Estimates, from a fitted model

For each compound: ML-estimated thermal conductivity κ [W/(m K)]; ML-estimated H_V [HV]
Mn(AsS2)2 is 2.4 109
VH6NO4 is 1.6 105
F3HSr2 is 3.1 243
SiGa2O5 is 6.5 993
BaCa2As2 is 3.0 253
Mg0.08Ni0.92 is 90 228
NaSmTe2 is 1.6 132
S2WO8 is 2.8 340